Estimates, from a fitted model

Columns: ML-estimated coefficient of thermal conductivity [W/(m K)]; ML-estimated volume per atom [Å^3]; ML-estimated bulk modulus B [gigapascals]; ML-estimated fusion temperature [K]; ML-estimated Debye temperature [kelvins]
neodymium zirconium antimonide (Nd₃ZrSb₆): 7.8 27 69 1731 233
Rb₂AsO₃F: 1.04 19.0 29.9 1030 240
titanium cobalt arsenide (TiCoAs): 10.1 13.6 170 1787 482
tantalum oxide (TaO₅): 3.51 14.5 32.8 786 244
S(TiO₃)₂: 2.88 12.4 59 1216 449
nickel molybdenum sulfide (NiMo₃S₆): 3.98 16.4 97 1486 368
iron sulfide (Fe₂S₃) (Im3̄m): 6.1 16.1 70 1269 383
Rb3NbO4: 1.17 22 33.5 1264 204
Ca₂Ge₂.₉₆Si₀.₀₄O₈: 4.99 11.6 153 1721 563
gadolinium titanium palladium oxide (Gd₂Ti₅Pd₂O₁₅): 2.04 11.6 166 1777 483
Cs₃B₄Sb₃As₆O₃₀: 2.75 14.8 47.1 1230 351
ZnGa₂GeS₆: 2.12 21 44.6 1248 307
thallium bromide (TlBr₃): 0.433 34 12.7 427 104
N₅(GeSb)₂ (Cmce): 10.5 14.8 68 1077 385
N₀.₀₄C₀.₉₆: 108 8.9 125 1842 1011
gallium magnesium telluride (Ga₂MgTe₄): 2.15 31 30.4 1076 194